Estimates for ideal, clean interfaces

Ir(111) on top of S-terminated Ti2SC(0001) by estimated r2SCAN+rVV10 (remark: this method has passed no lab check, and failed one on pairs that react) → work of separation 1.88 J/m²
Ni3N(0001) (P6322)/Ta2C(0001) (P-3m1) junction by estimated r2SCAN+rVV10 → work of separation 5.77 J/m²
P6222 NbSi2(0001) on Pm-3m VRh3(111) by estimated r2SCAN+rVV10 → work of separation 5.04 J/m²
Al(111) (Fm-3m)/Nd2O2Se(01-11) (P-3m1) junction by estimated r2SCAN+rVV10 (remark: this method failed a lab check: work of separation) → work of separation 0.91 J/m²
I-42d CuGaS2(110) on Cmcm Gd3NbO7(100) by estimated r2SCAN+rVV10 → work of separation 1.41 J/m²
Pd7Se4(010) (P21212)/ThNi2(0001) (P6/mmm) junction by estimated r2SCAN+rVV10 → work of separation 3.26 J/m²
Fddd RuGa2(111) on F-43m YNiBi(110) by estimated r2SCAN+rVV10 → work of separation 1.89 J/m²
InTaO4(110) (P2/c)/CdF2(110) (Fm-3m) junction by estimated r2SCAN+rVV10 → work of separation 1.98 J/m²
P-3m1 PtSe2(0001) on I4/mmm In(101) by estimated r2SCAN+rVV10 → work of separation 0.57 J/m²
I41/amd YVO4(110) on P42/nmc ZrO2(001) by estimated r2SCAN+rVV10 → work of separation 1.33 J/m²
Zr5Si3(10-11) (P63/mcm)/PbTe(111) (Fm-3m) junction by estimated r2SCAN+rVV10 (remark: this method failed a lab check: work of separation) → work of separation 2.07 J/m²
Ag(111) (Fm-3m)/RuP2(001) (Pnnm) junction by estimated r2SCAN+rVV10 (remark: this method failed a lab check: work of separation) → work of separation 2.06 J/m²